Task: estimate the ML-r2SCAN with HSE06 band edges result for Li incorporated on the O sublattice in NbAlPbCaO6 in R3 (remark: further charges may be stable).
Answer: donor level (+/0) above E_v 3.13 eV